Learned estimates of DFT results for materials that may not exist

When 1L Sb₂Te₃ in contact with PtTe is calculated with ML-r²SCAN+rVV10, the energy per unit area to separate the interface into unrelaxed slabs is 0.34 J/m².

When a neutral S vacancy in RbBiSnS3 (P-1) (S-rich) is calculated with ML-r²SCAN+rVV10, the defect formation energy is 2.00 eV.

We ran ML-r²SCAN+rVV10 with HSE06 band edges on a NbFeSb(110) [F4̄3m]/SrTiO₃(110) [Pm3̄m] heterostructure, fit 2 and found that its valence band offset ΔEv (positive if lower in SrTiO₃) is 2.83 eV.

When a-Hf₀.₁₁Si₀.₂₅Te₀.₁₁Se₀.₅₃ is calculated with ML-r²SCAN+rVV10 (remark: a learned potential made the glass), the ρ is 4.40 g cm⁻³.

When Mo on Bi's site in K5BiMo4O16 (C2/c) is calculated with ML-r²SCAN with HSE06 band edges (remark: further charges may be stable), the transition level ε(1+/0) measured from the VBM is 2.74 eV.

When orthorhombic MgP₃ (Cmce, orthorhombic) is calculated with ML-r2SCAN (remark: without LO-TO splitting), the top zone-centre optical mode is 488 cm⁻¹.

When Ni2In on GaN(10-10) is calculated with ML-r²SCAN with HSE06 band edges (remark: this method failed a lab check), the barrier height ΦBn is 1.38 eV.

We ran ML-r²SCAN+rVV10 with HSE06 band edges on an InTe(100) [Fm3̄m]/CaF₂(111) [Fm3̄m] Schottky contact (remark: this method failed a lab check) and found that its barrier height ΦBn is 3.89 eV.

We ran ML-r2SCAN on rhombohedral Y₉Ag₄Ge₄Pd₂(011̄2) (R3m, rhombohedral) and found that its specific surface energy is 1.16 J/m².

We ran ML-HSE06 on HfSn2P2Se9 (Fdd2) and found that its predicted bandgap energy is 1.70 eV.

When a Mo(110) [Im3̄m]/Pr₂O₃(0001) [P3̄m1] stack, fit 3 is calculated with ML-r²SCAN+rVV10 (remark: this method failed a lab check), the interfacial work of separation is 1.68 J/m².

We ran ML-r2SCAN on a-HfMgSrOxNy (Hf:Mg:Sr = 52:35:13, O:N = 94:6) (remark: a learned potential made the glass) and found that its static dielectric constant is 15.9.

When a SiGe(110) [F4̄3m]/ThOSe(001) [P4/nmm] stack is calculated with ML-r²SCAN+rVV10 (remark: this method failed a lab check), the interfacial work of separation is 0.63 J/m².

We ran ML-r²SCAN+rVV10 on triclinic C₂H₄LiO₅P (P1̄, triclinic) and found that its modulus of elasticity in shear is 12.6 GPa.

When triclinic ZnRe₂O₈ (P1̄, triclinic) is calculated with ML-r²SCAN+U+rVV10, the formation energy is -1.69 eV per atom.

We ran ML-r²SCAN+rVV10 with HSE06 band edges on 1L PtSe₂ in contact with In(101) (remark: this method failed a lab check) and found that its barrier height ΦBn is 0.62 eV.

We ran ML-r²SCAN+rVV10 on Ce(111)/baddeleyite-type ZrO₂(001) (remark: this method failed a lab check) and found that its interfacial work of separation is 2.09 J/m².

We ran ML-r²SCAN with HSE06 band edges on As on S's site in RhSnS (P21/c) (remark: further charges may be stable) and found that its transition level ε(0/1-) measured from the VBM is 0.00 eV.

We ran ML-HSE06 with spin–orbit coupling on Ge/In0.5Al0.125Ga0.375As0.6875P0.3125 on Ge(110) (remark: this method failed a lab check) and found that its conduction band offset ΔEc (positive if lower in Ge) is -0.03 eV.

We ran ML-r2SCAN on amorphous Ge52Hf26Pb15Si7 oxide (remark: a learned potential made the glass) and found that its static dielectric constant is 10.9.

We ran ML-RPBE on orthorhombic AgNi₉(010) (Cmcm, orthorhombic) and found that its RPBE adsorption energy of OH is 0.24 eV.

We ran ML-r²SCAN+rVV10 with HSE06 band edges on a TiSe₂(0001) [P3̄m1]/Ba₂ZrS₄(101) [I4/mmm] Schottky contact (remark: this method failed a lab check) and found that its barrier height ΦBn is 0.79 eV.

When a-Ge₀.₀₂Te₀.₅₄Se₀.₀₂S₀.₄₂ is calculated with ML-r²SCAN+rVV10 (remark: a learned potential made the glass), the formation energy is 0.12 eV per atom.

When monoclinic Ba₆Cr₃WO₁₈ (C2/c, monoclinic) is calculated with ML-r2SCAN, the static relative permittivity is 13.5.